Estimated by a model fitted to DFT

surrogate HSE06 run on cubic CdTe, interstitial Cr atom next to one Zn atom in place of a host Cd atom finished: pair binding energy for a Fermi level at the valence band's top = 0.15 eV
ML-predicted HSE06 run on wurtzite GaN, complex of Mn on the Ga site and interstitial Ni finished: binding energy of the 0 complex = 1.29 eV